{"formula": "amorphous Ti69Ge19Mg12 oxide", "xc": "ML-r2SCAN+rVV10", "remark": "a learned potential made the glass", "formation energy [eV atom⁻¹]": -2.96}
{"formula": "amorphous H-Si-C-O (34 at.% Si, 19 at.% C and 11 at.% O, balance H, density 2.209 g/cm³)", "xc": "ML-r2SCAN+rVV10", "remark": "a learned potential made the glass", "formation energy [eV atom⁻¹]": -0.45}
{"formula": "amorphous Se-As-Ge (24 at.% As and 22 at.% Ge, balance Se)", "xc": "ML-r2SCAN+rVV10", "remark": "a learned potential made the glass", "formation energy [eV atom⁻¹]": -0.11}
{"formula": "amorphous Si0.143B0.704N0.153:H (2 at.% H, density 2.199 g/cm³)", "xc": "ML-r2SCAN+rVV10", "remark": "a learned potential made the glass", "formation energy [eV atom⁻¹]": -0.02}
{"formula": "amorphous Sb-Te-Se-Ge (28 at.% Te, 18 at.% Se and 12 at.% Ge, balance Sb)", "xc": "ML-r2SCAN+rVV10", "remark": "a learned potential made the glass", "formation energy [eV atom⁻¹]": 0.00}
{"formula": "amorphous Ni52Co29B14Al5", "xc": "ML-r²SCAN", "remark": "a learned potential made the glass", "formation energy [eV atom⁻¹]": -0.03}
{"formula": "amorphous Se-Ga-As (23 at.% Ga and 12 at.% As, balance Se)", "xc": "ML-r2SCAN+rVV10", "remark": "a learned potential made the glass", "formation energy [eV atom⁻¹]": -0.34}
{"formula": "amorphous Fe66Y34 oxide", "xc": "ML-r2SCAN+rVV10", "remark": "a learned potential made the glass", "formation energy [eV atom⁻¹]": -2.76}